Sn2AgZnLa (space group I-4m2)
functional: ML-r2SCAN
mean imaginary dielectric constant ε₂ due to interband transitions at wavelengths of 800 to 2500 nm: 30.8